Calculated results with some random noise added

[approximate HSE06] rhombohedral LaAlO3 [R-3c], complex of a N_O substitution and strontium at a lanthanum site (remark: N_O–Sr_La(+5) may not be converged): transition level above valence band (+5/+3) = 0.43 eV
[approximate HSE06] 4H-SiC, Si_C-V_C pair (remark: Si_C–v_C(-2) can rearrange into a lower defect; Si_C–v_C can rearrange into a lower defect): energy of the -1/-2 transition above the valence band top = 2.83 eV
[approximate HSE06] Hf0.5Zr0.5O2 in hafnia's polar orthorhombic form, with Hf and Zr in alternate (001) planes, Ti-on-Hf substitution and Sr substituting for Hf on neighbouring sites (remark: the host may rearrange around Sr_Hf–Ti_Hf(0)): thermodynamic 0/-2 level above the valence band = 1.78 eV
[approximate HSE06] sapphire (Al2O3), nearest-neighbor pair of Zr in place of one Al atom and C in place of one O atom (remark: C_O–Zr_Al(-2) is lower with its parts further apart; C_O–Zr_Al(-2) has rearranged away from the named sites; the host may rearrange around C_O–Zr_Al(-2)): thermodynamic -1/-2 level above the valence band = 7.43 eV